Estimates from a network trained on simulations for materials that may not exist (not first-principles results)

BL CrAgSe3 / ML-r²SCAN+rVV10 (remark: this method failed a lab check) / separation energy per unit area: 0.421 J m-2
a-W82Pt14Si4 / ML-r2SCAN (remark: a learned potential made the glass) / gravimetric density: 16.65 g/cm^3
Ca2CoSbO6 (space group No. 14), (10-2) slab / ML-r2SCAN / surface energy γ: 1.31 J m-2
amorphous SiO2/HfO2 with a mixed-oxide dipole layer (50% Lu, 50% Pm) / ML-r2SCAN (remark: a learned potential made the glass; this method failed a lab check; the HfO2 is largely crystalline) / ΔV_T: -0.399 V